According to ML-r2SCAN, intermetallic Hf$_{6}$PtIn$_{2}$ in #189 has an imaginary part of the interband dielectric function at 1.5 eV of 20.0.
According to ML-r2SCAN, Pd6Nb5Au in Immm has an imaginary part of the interband dielectric function at 1.5 eV of 36.3.
At the ML-r2SCAN level, Li$_{5}$MgS$_{4}$ (lithium magnesium sulfide) in #71 shows an imaginary part of the interband dielectric function at 1.5 eV of 0.73.
According to ML-r2SCAN, intermetallic AgAu$_{3}$Ga$_{2}$ in #15 has an imaginary part of the interband dielectric function at 1.5 eV of 31.4.